{"formula": "YSe", "sg": "Pa-3", "xc": "ML-HSE", "estimated bandgap energy [eV]": 0.00}
{"formula": "WMoO6 (2-11) surface", "sg": "P-1", "xc": "ML-r2SCAN+U+rVV10", "surface energy γ [J/m^2]": 0.63}
{"formula": "LaTa4Ti2GaO14", "sg": "P-31c", "xc": "ML-GGA-PBEsol", "estimated bandgap energy [eV]": 0.00}
{"formula": "a-GeAsTeS (atomic ratio Ge:As:Te:S = 6:15:59:20)", "xc": "ML-r2SCAN with HSE06's shift", "remark": "a learned potential made the glass; this method failed a lab check", "estimated E_g (Tauc) [eV]": 0.72}
{"formula": "Y3AlO6", "sg": "Cmc21", "case": "neutral O-site vacancy (V_O), O-rich limit", "xc": "ML-r²SCAN", "formation energy [eV]": 6.74}
{"formula": "Ba3Ga2O5S", "sg": "P4/mmm", "case": "Ba_i migration, ion charge: 2, path: the easiest", "xc": "ML-r2SCAN on a learned potential's paths", "diffusion barrier [eV]": 0.39}
{"formula": "TiN(001)–wolframite-type InTaO4(010) interface", "xc": "ML-r2SCAN+rVV10", "remark": "this method failed a lab check", "interfacial work of separation [J/m^2]": 1.58}
{"formula": "Bi2Te3 monolayer on a Mg(10-10) electrode", "xc": "ML-r2SCAN+rVV10 with HSE06 band edges", "remark": "this method failed a lab check", "electron injection barrier [eV]": -0.89}
{"formula": "amorphous Si93Ir7 oxide", "xc": "ML-r²SCAN", "remark": "a learned potential made the glass", "low-frequency dielectric constant": 4.00}
{"formula": "Zn0.4375Cd0.5625Se/InAs on InAs(001)", "xc": "ML-HSE06 + SOC", "remark": "this method failed a lab check", "hole barrier from Zn0.4375Cd0.5625Se into InAs [eV]": -0.68}
{"formula": "YNi2CuZn2", "sg": "Cmmm", "xc": "ML-r²SCAN", "Drude plasma energy ħΩ_p [eV]": 5.27}
{"formula": "amorphous In39As27Sn20W14 oxide", "xc": "ML-r²SCAN", "remark": "a learned potential made the glass", "low-frequency dielectric constant": 13.1}